These calculated values have been blurred a little, so none is exact

ferroelectric orthorhombic HfO2, La_Hf-Sc_Hf complex; approximate HSE06 (remark: the host may rearrange around La_Hf–Sc_Hf(+2); the host may rearrange around La_Hf(+2); the host may rearrange around Sc_Hf(+1)); binding energy (positive if they attract) (Fermi level at the host's own trapped hole's level): 0.96 eV
α-Al2O3, single C atom replacing O next to Ge substituting for Al; approximate HSE06 (remark: C_O–Ge_Al(+3) has rearranged away from the named sites); binding energy (positive if they attract) (C_O(+2) + Ge_Al(+1) → C_O–Ge_Al(+3)): 0.31 eV